Surrogate-model predictions

{"formula": "P-62m Pd2Si(10-10) on Cmcm VB(111)", "xc": "surrogate r2SCAN+rVV10", "W_sep [J m-2]": 3.5}
{"formula": "ZrGe(110) [Pnma] on an YMg(100) [Pm3̄m] substrate", "xc": "surrogate r2SCAN+rVV10", "W_sep [J m-2]": 2.48}
{"formula": "Im-3m Fe(110) on Pm-3m Ti3InN(100)", "xc": "surrogate r2SCAN+rVV10", "W_sep [J m-2]": 4.13}
{"formula": "RbLaO₂(0001) [R3̄m] on an InGaSb₂(100) [P4̄m2] [zincblende (110)] substrate", "xc": "surrogate r2SCAN+rVV10", "W_sep [J m-2]": 0.28}
{"formula": "Co₂Al₉(101) [P2₁/c] on a Cu₂HgSiTe₄(103) [I4̄2m] substrate", "xc": "surrogate r2SCAN+rVV10", "remark": "this method failed a lab check: work of separation", "W_sep [J m-2]": 1.68}
{"formula": "ScSb(100) [Fm3̄m] on a Sr₂In₂O₅(100) [Ima2] substrate", "xc": "surrogate r2SCAN+rVV10", "remark": "this method failed a lab check: work of separation", "W_sep [J m-2]": 1.76}
{"formula": "Ir(111) [Fm3̄m] on an Er₂O₂Se(0001) [P3̄m1] substrate", "xc": "surrogate r2SCAN+rVV10", "remark": "this method failed a lab check: work of separation", "W_sep [J m-2]": 1.56}
{"formula": "Ir₃Si(110) [I4/mcm] on a MgPd(111) [Pm3̄m] substrate", "xc": "surrogate r2SCAN+rVV10", "W_sep [J m-2]": 3.53}
{"formula": "GaAs(110) [F4̄3m] on a ScF₃(110) [Pm3̄m] substrate", "xc": "surrogate r2SCAN+rVV10", "W_sep [J m-2]": 0.85}
{"formula": "interface between Zn(0001) and Ta-terminated TaB₂(0001)", "xc": "surrogate r2SCAN+rVV10", "remark": "this method has passed no lab check, and failed one on pairs that react", "W_sep [J m-2]": 3.36}
{"formula": "HoTl(100) [Pm3̄m] on a LaBi(100) [Fm3̄m] substrate", "xc": "surrogate r2SCAN+rVV10", "W_sep [J m-2]": 1.54}
{"formula": "interface between Pt₃Sn(111) and MoB₂(101̄4)", "xc": "surrogate r2SCAN+rVV10", "remark": "this method has passed no lab check, and failed one on pairs that react", "W_sep [J m-2]": 3.45}
{"formula": "Nb₂B₃(010) [Cmcm] on a TaB₂(101̄1) [P6/mmm] substrate", "xc": "surrogate r2SCAN+rVV10", "W_sep [J m-2]": 3.75}
{"formula": "Co₂B(101) [I4/mcm] on a TiAl(101) [P4/mmm] substrate", "xc": "surrogate r2SCAN+rVV10", "W_sep [J m-2]": 4.78}
{"formula": "NbRu(101) [P4/mmm] on a ScPdSb(100) [F4̄3m] substrate", "xc": "surrogate r2SCAN+rVV10", "remark": "this method failed a lab check: work of separation", "W_sep [J m-2]": 2.52}
{"formula": "In(110) [I4/mmm] on a NbPd₃(112) [I4/mmm] substrate", "xc": "surrogate r2SCAN+rVV10", "W_sep [J m-2]": 2.57}
{"formula": "Ir(111) [Fm3̄m] on a CaS(100) [Fm3̄m] substrate", "xc": "surrogate r2SCAN+rVV10", "remark": "this method failed a lab check: work of separation", "W_sep [J m-2]": 1.41}
{"formula": "Pm-3m YbIn(110) on Fm-3m PtSn2(110)", "xc": "surrogate r2SCAN+rVV10", "W_sep [J m-2]": 1.89}
{"formula": "CaZn₂As₂(101̄1) [P3̄m1] on a BaMg₂As₂(0001) [P3̄m1] substrate", "xc": "surrogate r2SCAN+rVV10", "W_sep [J m-2]": 0.87}
{"formula": "YZn(111) [Pm3̄m] on a NiSi₂(111) [Fm3̄m] substrate", "xc": "surrogate r2SCAN+rVV10", "W_sep [J m-2]": 2.71}
{"formula": "interface between Cu(001) and BaWO₄(101)", "xc": "surrogate r2SCAN+rVV10", "remark": "this method failed a lab check: a work of adhesion's change between two substrates", "W_sep [J m-2]": 0.57}
{"formula": "ZnO(101̄0) [P6₃mc] on a GaSe(0001) [P6₃/mmc] substrate", "xc": "surrogate r2SCAN+rVV10", "W_sep [J m-2]": 0.42}
{"formula": "interface between Pt₃Sn(111) and tetragonal zirconia-structured ZrO₂(001)", "xc": "surrogate r2SCAN+rVV10", "remark": "this method failed a lab check: a work of adhesion's change between two substrates", "W_sep [J m-2]": 0.9}
{"formula": "La(0001) [P6₃/mmc] on a Mo₃Si(110) [Pm3̄n] substrate", "xc": "surrogate r2SCAN+rVV10", "W_sep [J m-2]": 3.28}
{"formula": "Pnnm PtGe2(101) on Fm-3m TbAs(100)", "xc": "surrogate r2SCAN+rVV10", "W_sep [J m-2]": 1.35}
{"formula": "interface between Co(0001) and VN(110)", "xc": "surrogate r2SCAN+rVV10", "remark": "this method has passed no lab check, and failed one on pairs that react", "W_sep [J m-2]": 3.73}
{"formula": "BiTi₈O₇(010) [Cmmm] on a Mg₃Nb₆O₁₁(101̄0) [P3̄m1] substrate", "xc": "surrogate r2SCAN+rVV10", "remark": "this method failed a lab check: work of separation", "W_sep [J m-2]": 1.77}
{"formula": "interface between Cd(0001) and NbC(001)", "xc": "surrogate r2SCAN+rVV10", "remark": "this method has passed no lab check, and failed one on pairs that react", "W_sep [J m-2]": 1.1}
{"formula": "TiB₂(101̄1) [P6/mmm] on a Co(0001) [P6₃/mmc] substrate", "xc": "surrogate r2SCAN+rVV10", "W_sep [J m-2]": 4.66}
{"formula": "V(110) on SiO2(001) (α-cristobalite structure)", "xc": "surrogate r2SCAN+rVV10", "remark": "this method failed a lab check: a work of adhesion's change between two substrates", "W_sep [J m-2]": 3.17}
{"formula": "interface between Bi(0001) and Sr-terminated SrMoO₃(001)", "xc": "surrogate r2SCAN+rVV10", "remark": "this method has passed no lab check, and failed one on pairs that react", "W_sep [J m-2]": 0.71}
{"formula": "RbSmS₂(0001) [R3̄m] on a La₂O₂S(0001) [P3̄m1] substrate", "xc": "surrogate r2SCAN+rVV10", "W_sep [J m-2]": 0.22}